- Al1 Lu1 Mg1 Se4 (space group No. 74): ML-r2SCAN hole effective mass mh* 0.9 m₀
- Ho1 Li1 S2 (space group No. 227): ML-r2SCAN+rVV10 hole effective mass mh* 1.0 m₀
- C15H14Sr2O4 (space group C2/c): ML-r2SCAN+rVV10 hole effective mass mh* 9 m₀
- CaErMnMoO6 (space group Pc): ML-r2SCAN+U hole effective mass mh* 5 m₀
- Ba1 Mg1 Mo1 O6 Sr1 (space group No. 216): ML-r2SCAN+rVV10, without spin-orbit coupling, averaged at 300 K, over all directions average effective mass of holes 2.1 m₀
- S2 Sb2 Se1 (space group No. 12): ML-r2SCAN+rVV10 hole effective mass mh* 0.7 m₀
- Be1 Ga2 N2 (space group No. 156): ML-r2SCAN hole effective mass mh* 0.6 m₀
- Ac1 Cs2 K3 La2 Mg1 Te8 (space group No. 12): ML-r2SCAN+rVV10 hole effective mass mh* 1.3 m₀
- As3 Ir1 Mn6 O21 Pb3 (space group No. 160): ML-r2SCAN+U hole effective mass mh* 7 m₀
- NH4AlAs2O7 (space group P21/c): ML-r2SCAN hole effective mass mh* 10 m₀
- MgCa(NO2)4·2H2O (space group No. 15): ML-r2SCAN hole effective mass mh* 11 m₀
- Sr2MgSb2 (space group Cmc21): ML-r2SCAN+rVV10 hole effective mass mh* 0.5 m₀